{"compound": "In0.6875Al0.3125As/AlSb, strained to InAs0.5P0.5 (001)", "method": "ML-HSE06 + spin-orbit coupling", "remark": "this method failed a lab check", "hole barrier from In0.6875Al0.3125As into AlSb [eV]": -0.50}
{"compound": "CdTe/CdS0.1875Se0.3125Te0.5, strained to CdTe (110)", "method": "ML-HSE06 + spin-orbit coupling", "remark": "this method failed a lab check", "hole barrier from CdTe into CdS0.1875Se0.3125Te0.5 [eV]": 0.18}
{"compound": "In0.5625Ga0.4375As/Al0.8125Ga0.1875As0.0625Sb0.9375 on GaSb(001)", "method": "ML-HSE06 + spin-orbit coupling", "remark": "this method failed a lab check", "hole barrier from In0.5625Ga0.4375As into Al0.8125Ga0.1875As0.0625Sb0.9375 [eV]": -0.07}
{"compound": "In0.125Ga0.875Sb/CdS0.5Se0.3125Te0.1875, strained to GaSb (001)", "method": "ML-HSE06 + spin-orbit coupling", "remark": "this method failed a lab check", "hole barrier from In0.125Ga0.875Sb into CdS0.5Se0.3125Te0.1875 [eV]": 1.37}
{"compound": "Al0.5Ga0.5N/In0.0625Al0.9375N, strained to In0.3125Al0.6875N (10−10)", "method": "ML-HSE06 + spin-orbit coupling", "remark": "this method failed a lab check", "hole barrier from Al0.5Ga0.5N into In0.0625Al0.9375N [eV]": 0.29}
{"compound": "Al0.4375Ga0.5625N/In0.25Ga0.75N, strained to In0.3125Al0.6875N (0001)", "method": "ML-HSE06 + spin-orbit coupling", "remark": "this method failed a lab check", "hole barrier from Al0.4375Ga0.5625N into In0.25Ga0.75N [eV]": -0.37}
{"compound": "In0.5Ga0.5P/Hg0.375Mg0.625S0.875Se0.125 on InP(110)", "method": "ML-HSE06 + spin-orbit coupling", "remark": "this method failed a lab check", "hole barrier from In0.5Ga0.5P into Hg0.375Mg0.625S0.875Se0.125 [eV]": 1.01}
{"compound": "AlAs0.875P0.125/AlAs0.1875P0.8125, strained to GaP (001)", "method": "ML-HSE06 + spin-orbit coupling", "remark": "this method failed a lab check", "hole barrier from AlAs0.875P0.125 into AlAs0.1875P0.8125 [eV]": 0.48}
{"compound": "In0.4375Ga0.5625As0.8125P0.1875/In0.5Ga0.5As0.0625P0.9375, strained to GaAs (001)", "method": "ML-HSE06 + spin-orbit coupling", "remark": "this method failed a lab check", "hole barrier from In0.4375Ga0.5625As0.8125P0.1875 into In0.5Ga0.5As0.0625P0.9375 [eV]": 0.48}
{"compound": "Si0.875Ge0.125/Si0.875Sn0.125, strained to Si (001)", "method": "ML-HSE06 + spin-orbit coupling", "remark": "this method failed a lab check", "hole barrier from Si0.875Ge0.125 into Si0.875Sn0.125 [eV]": -0.38}
{"compound": "In0.0625Ga0.9375As/In0.75Al0.25P, strained to AlAs (110)", "method": "ML-HSE06 + spin-orbit coupling", "remark": "this method failed a lab check", "hole barrier from In0.0625Ga0.9375As into In0.75Al0.25P [eV]": 0.50}
{"compound": "GaSb/GaAs0.3125P0.6875, strained to Ge (110)", "method": "ML-HSE06 + spin-orbit coupling", "remark": "this method failed a lab check", "hole barrier from GaSb into GaAs0.3125P0.6875 [eV]": 1.38}